Cs2Ge2Hg3Se8 has an ML-estimated thermal conductivity of approximately 0.0013 W/(cm K).

Correction: the ML-estimated transverse sound velocity of LiLuGeO4 is 2.45 km/s.